Rough figures, taken from calculations and perturbed at random

compound & symmetry & system & theory & result \\
\hline
β-silicon carbide & - & C_Si-C_Si & approximate HSE06 & transition level ε(0/+1) measured from the VBM 0.13 eV \\
polar orthorhombic hafnium oxide & Pca21 & Ag diffusing interstitially, charge state 0, unpaired electrons: 1 & approximate HSE06 & E_m along [0 0 1] 1.47 eV \\